Estimates, from a fitted model

# ML-estimated band gap [eV]; ML-estimated thermal conductivity [W/(m K)]; ML-estimated static dielectric constant
CoAsTe = 0.36 8.0 29
Sn0.27Ca0.73O = 3.2 3.35 17
AsSeF = 2.4 1.90 18
ScFe0.41Cr0.59O3 = 1.9 5.4 20
Pb0.2Mg0.8CO3 = 5.2 2.59 12
Hf0.45Ti2.55O5 = 0.52 2.70 25
Rb2Nb4Te4O19 = 3.5 1.29 41
BaGa2O4 = 5.0 3.67 11
MnAg4I6 = 2.7 0.354 8
Bi0.06Sb1.94Te3 = 0.23 1.26 200
VCr(TeS4)2 = 1.0 1.45 14
Si0.94Sn0.06C = 2.5 111 10
Cr2Na3As3S12 = 1.5 1.26 10
I-4 Ag2GaSe4Y = 1.7 0.493 12
Mg0.15Be0.85Te = 2.9 14.2 8
Sr1.4Ba0.6MgMoO6 = 2.7 2.88 20
Na2Sn2Ba2.4Mg0.6S8 = 2.8 0.82 11
Tl0.042Bi2Cu0.378Se3 = 0.67 0.66 55
Na2SiPbS4 = 2.5 0.89 24
Ta3Br8 = 0.72 1.43 7.1
Sb0.85Ge0.15B2 = 1.6 26.8 12
orthorhombic CBr3 (Pnma) = 3.8 1.52 4.2
RbDy2Cu3Cl5 = 1.6 6.0 8
Ta2ZnPb3O9 = 3.5 1.31 100